## lanthanum chromium triantimonide [Pbcm], V_Cr[0] center, in the chromium-rich limit
ML-r2SCAN results
formation energy: 0.73 eV

## WNbKO6 [Ima2]
ML-r2SCAN+rVV10 results
electron effective mass: 2.8 m_e

## Os(0001)–KTaO3(110) (cubic perovskite type) interface
ML-r2SCAN+rVV10 with HSE06 band edges results
electron barrier: 0.00 eV

## a-BaZrHfOx (Ba:Zr:Hf = 49:32:19)
ML-r2SCAN+rVV10 results
remark: a learned potential made the glass
Young's modulus: 67 GPa

## Pd12TiY3 [Im-3m]
ML-r2SCAN results
shear modulus: 64 GPa

## PtScSb [F-43m], C_Sb center, optimal growth conditions for forming the defect
ML-r2SCAN with HSE06 band edges results
remark: further charges may be stable
formation energy with Fermi level in mid gap: 4.47 eV

## film of Bi2Ru2O7(111) [Fd-3m] on MgB9N(0001) [R-3m]
ML-r2SCAN+rVV10 with HSE06 band edges results
remark: this method failed a lab check
electron barrier: 1.44 eV

## MgGdCsSe3 [Cmcm]
ML-r2SCAN+rVV10 results
bulk modulus: 26.1 GPa

## Fe11Mo3Ti5 [P-6m2], (10-11)-oriented surface
ML-r2SCAN results
surface energy: 2.61 J/m2

## Ca8PtSi2 [C2/m]
ML-r2SCAN results
plasma frequency: 1.72 eV

## CuNi4Ba [Cmmm]
ML-PBEsol results
predicted band gap: 0.00 eV

## Nb2AuTe4 [P3m1]
ML-r2SCAN+rVV10 results
predicted band gap: 0.00 eV